AlZnCo$_{3}$Si$_{8}$Ir$_{3}$ [P-4m2] by ML-r2SCAN meta-GGA → plasma frequency 3.80 eV
Sr3RuSe6 [R-3] by ML-r2SCAN meta-GGA → plasma frequency 1.13 eV
BaSrAl3ZnPt [Imm2] by ML-r2SCAN meta-GGA → plasma frequency 3.85 eV
BiMg$_{3}$Y$_{4}$ [R-3m] by ML-r2SCAN meta-GGA → plasma frequency 2.58 eV
W2NiCu [I4/mmm] by ML-r2SCAN meta-GGA → ħω_p (r²SCAN) 5.37 eV
NiCrNb [Fm-3m] by ML-r2SCAN meta-GGA → plasma frequency 2.59 eV
CoRu3Al4 [P4/mmm] by ML-r2SCAN meta-GGA → plasma frequency 5.37 eV
Cr2Rh3Zn [I41/amd] by ML-r2SCAN meta-GGA → plasma frequency 3.03 eV
Hf$_{2}$IrRhSr [P2$_{1}$/m] by ML-r2SCAN+rVV10 → plasma frequency 2.89 eV
Ba$_{2}$Sr$_{2}$Re$_{6}$Si$_{5}$Ag$_{5}$ [Cmcm] by ML-r2SCAN meta-GGA → plasma frequency 2.18 eV
InSc$_{2}$Zr [Pmm2] by ML-r2SCAN meta-GGA → plasma frequency 2.65 eV
BiSn$_{4}$In [C2/m] by ML-r2SCAN+rVV10 → plasma frequency 8.06 eV
SrVZn2Rh8 [P-6] by ML-r2SCAN meta-GGA → plasma frequency 3.41 eV
Mg$_{6}$La$_{2}$Ca [P6/mmm] by ML-r2SCAN meta-GGA → plasma frequency 3.38 eV
Sr$_{2}$SnNBi$_{2}$ [P-6m2] by ML-r2SCAN+rVV10 → plasma frequency 3.57 eV
ZnPtNi [Cm] by ML-r2SCAN meta-GGA → plasma frequency 5.00 eV